Estimated by a model fitted to DFT

Within estimated r2SCAN+rVV10, a film of orthorhombic Cu₃Sn(100) on α-Co₂Si(001) is found to have a W_sep of 3.03 J m⁻².
Within estimated r2SCAN+rVV10, a film of monoclinic Gd₃BiO₃(001) on rhombohedral CdCl₂(0001) is found to have a W_sep of 0.48 J m⁻².
Within estimated r2SCAN+rVV10, a film of hexagonal VB₂(101̄1) on cubic InP(111)B (remark: this method failed a lab check: work of separation) is found to have a W_sep of 1.89 J m⁻².
Within estimated r2SCAN+rVV10, a film of ζ-Fe2N-type V₂C(110) on tetragonal HfSiS(001) is found to have a W_sep of 2.43 J m⁻².
Within estimated r2SCAN+rVV10, a film of orthorhombic IrGe(001) on cubic ZrB₁₂(100) is found to have a W_sep of 3.09 J m⁻².
P-3m1 Ta2C(01-11) on Fm-3m Au(100) was studied in estimated r2SCAN+rVV10, where its W_sep equals 3.3 J m⁻².
a film of cubic Ca(111) on cubic V₃Sn(100) was studied in estimated r2SCAN+rVV10, where its W_sep equals 2.1 J m⁻².
Within estimated r2SCAN+rVV10, a film of hexagonal Pd₂Ge(101̄0) on rhombohedral HgIn(112̄0) is found to have a W_sep of 2.03 J m⁻².